Estimates, from a fitted model

For each compound: ML-estimated band gap E_g [eV]; ML-estimated melting temperature [K]; ML-estimated highest phonon frequency [wavenumbers]; ML-estimated Debye temperature Θ_D [K]; ML-estimated bulk modulus [GPa]
HEu2CCl3N2 | 2.88, 900, 1868, 220, 36.1
Ni3Cs4H10 | 2.84, 670, 1770, 170, 15.5
Si0.0672P0.0288Ge0.882Sn0.022 | 0.68, 910, 419, 340, 72
Pb3Mo2P4O16 | 2.55, 1300, 1192, 300, 53
rhombohedral HfLi2TeS6 (R3) | 2.02, 1000, 432, 260, 35.4
Na5.4Cs0.6PO5Cl | 5.22, 1200, 974, 370, 44.2
Be6ZrGe3Te14 | 0.59, 1100, 505, 220, 34.8
CeTlTe2 | 1.14, 1400, 137, 150, 31.5
CaMnFeBiS1.2O4.8 | 1.51, 1300, 744, 320, 73
Rb4SiTe4 | 2.26, 910, 355, 120, 12.8
cubic AlAs0.09Sb0.91 (F-43m) | 1.60, 1300, 347, 300, 58
ordered K0.5Na1.5S | 2.95, 1200, 224, 330, 27.6
CuKSb2O4 | 2.07, 960, 676, 250, 30.9
Hg3(OI)2 | 2.21, 730, 540, 110, 33.6
BaSbS6 | 2.38, 970, 439, 210, 25.5
Na2Gd3Ta3Cu8O21 | 2.05, 1600, 783, 400, 126